Output of a DFT surrogate (not calculations).

With ML-RPBE, we obtain for the (0001) surface of NiO2 (P-3m1) an adsorption energy of OOH by RPBE of 4.80 eV. Calculations on Ca3(AsO4)2 (C2/c) with ML-r2SCAN0 (remark: without LO-TO splitting) yield a highest zone-center phonon of 899 cm⁻¹. Calculations on ordered Zn₀.₁₂₅Cd₀.₈₇₅Te (F-43m, No. 216) with ML-HSEsol (remark: without LO-TO splitting) yield a highest zone-center phonon of 168 cm⁻¹. With ML-r²SCAN, we obtain for Sr2Ga2Se5 (Pbca) a hole mass of 1.77 m_e. Calculations on the (0001) surface plane of MoSb₂ (P6₂22, No. 180) with ML-r²SCAN yield a work function of 4.32 eV. With ML-r2SCAN+rVV10, we obtain for a neutral Va_Rh center in Rh₃VS₄ (P-43m, No. 215) (Rh-rich) a formation energy of 0.50 eV. Calculations on I4/mmm Bi2O2Te(112) on P31c Si3N4(10-10) with ML-r2SCAN+rVV10 with HSE06 band edges yield a valence offset (film less substrate) of 1.21 eV. Calculations on Cu₄Ni₃Sn₃Pd₂Se₁₂ (I-42m, No. 121) with ML-HSE06 yield a predicted band gap of 0.00 eV. Calculations on the Cu(111)/MgB-terminated aluminium diboride-type MgB₂(10−14) interface with ML-r2SCAN+rVV10 (remark: this method failed a lab check) yield a work of separation of 2.57 J/m². With ML-HSE06, we obtain for BiZrRuO₆ (P312, No. 149) a static dielectric constant of 53.5. Calculations on Li₂CaTiO₄ (Pnma, No. 62) with ML-HSE06 yield a predicted band gap of 6.28 eV. With ML-r²SCAN, we obtain for the (001) surface of Ra3Ho2O5F2 (I4/mmm) (remark: 4f levels left out) an ionization energy of 3.57 eV.